Neural-network predictions for known or invented materials:

lithium fluoride (P6₃/mmc, No. 194) by ML-r2SCAN meta-GGA => optical permittivity ε_opt 1.95
Ti₃Mo (Pm-3n, No. 223) by ML-r2SCAN meta-GGA => predicted band-gap energy 0.00 eV
La₅AuSe₄ (Immm, No. 71) by ML-r2SCAN+rVV10 => bulk elastic modulus 72 GPa
YRhGaSb3 (P4/nmm), Sb and Rh on each other's sites, charge: 0 by ML-r2SCAN+rVV10 => E_f (close antisite pair) 2.12 eV
CuGeON (Pmc2₁, No. 26), substitutional nickel impurity at the copper site (NiCu) by an ML model of the study of a defect (r2SCAN, against HSE06's band edges) (remark: further charges may be stable) => energy of formation of the defect with the Fermi energy at the gap centre, in the growth limit that favours it 1.09 eV
CaBiCuSe₃ (P2₁/m, No. 11), (10-1)-oriented surface, from the bulk band edges by ML-r2SCAN+rVV10 => E_vac − E_VBM 3.85 eV
TlNbI₃At₂Cl (P1, No. 1), (1-10)-oriented surface by ML-r2SCAN+rVV10 => specific surface energy 0.16 J m-2
RbAmO₃ (Pm-3m, No. 221) by ML-r2SCAN meta-GGA => predicted band-gap energy 0.42 eV
Y8GeBi5Te8 (I41/amd) by ML-r2SCAN+rVV10 => bulk elastic modulus 58 GPa
amorphous Ga35In65 by ML-r2SCAN+rVV10 (remark: a learned potential made the glass) => mass density 6.34 g cm⁻³
LuFeO3 (Pnma), (001) surface, from the bulk band edges by ML-r2SCAN+U => E_vac − E_VBM 5.65 eV
Fr₅RbH₆ (C2/m, No. 12), (010)-oriented surface by ML-r2SCAN meta-GGA => E_vac − E_VBM 3.42 eV